The numbers that follow are not calculations or measurements: all are machine-learned estimates of what the specified method would give. Some random noise has been added.

The ML-estimated r2SCAN interfacial segregation energy for one N atom in place of a host Si atom at the plane of contact between HfN (rock salt) and Si(001) (remark: an idealized interface) is -1.9 eV.
Note on the Sn(100)/ZrN(110) (rock salt structure) stack with 1.4e15 O atoms per square centimetre between the layers (remark: this method has passed no lab check, and failed one on pairs that react): relaxed work of separation (impurity left on the energetically preferred surface) with ML-estimated r2SCAN+rVV10 is 1.12 J/m².
According to ML-estimated r2SCAN, the interface segregation energy (lowest-energy interface site minus semiconductor bulk site) for a single F interstitial at the junction of amorphous Zr0.9Al0.1O1.95 and Si(001) (remark: an idealized interface; a learned potential made the glass) equals about -2.28 eV.
Result for Cr at an interstitial site bound to the vacancy-centred Zn4V cluster in germanium, ML-estimated HSE06 level, sequential binding energy (energy with which the preformed neutral cluster holds one further neutral interstitial): 1.9 eV.
